Within ML-r2SCAN+rVV10, P-3m1 MgAl2C2(0001) on Pm-3m TiRu(111), fit 3 (remark: this method failed a lab check) is found to have a work of separation of 3.23 J/m².
P63/mmc CaIn2P2(0001) on Pm-3m LaAlO3(110) was studied in ML-r2SCAN+rVV10 (remark: this method failed a lab check), where its work of separation equals 1.04 J/m².
Within ML-r2SCAN+rVV10, R-3 Ba2BiSbO6(10-11) on Pnnm PtO2(110) (remark: this method failed a lab check) is found to have a work of separation of 1.75 J/m².
Within ML-r2SCAN+rVV10, the TaC(100) (Fm-3m)/MgO(100) (Fm-3m) interface, fit 2 (remark: this method failed a lab check) is found to have a work of separation of 0.78 J/m².
Within ML-r2SCAN+rVV10, Fddd TiSi2(001) on Cmcm HfSi2(010) (remark: this method failed a lab check) is found to have a work of separation of 3.87 J/m².
the Rb2Te(110) (Fm-3m)/ZnS(10-10) (P6_3mc) [4H polytype] interface was studied in ML-r2SCAN+rVV10 (remark: this method failed a lab check), where its work of separation equals 0.54 J/m².
Fm-3m MgO(100) on I-42d ZnCN2(110) was studied in ML-r2SCAN+rVV10 (remark: this method failed a lab check), where its work of separation equals 0.56 J/m².
P6/mmm CoSn(10-10) on I-42d CaGeN2(001) was studied in ML-r2SCAN+rVV10 (remark: this method failed a lab check), where its work of separation equals 2.36 J/m².